ML-r2SCAN meta-GGA predicts that a-SiO$_2$/a-HfO$_2$ (oxide layer: 75% B + 25% Ge) (remark: a learned potential made the glass; this method failed a lab check; the HfO2 is largely crystalline) has a threshold shift of -0.15 V.